compound  symmetry  functional  result
CaSc3Al4  Pmmm  ML-r²SCAN  Debye temperature 466 K
Ca2Ga5Ni3  Ibam, orthorhombic  ML-r²SCAN  absorption of a small sphere in water (400 to 700 nm) 22.3 μm²/μm³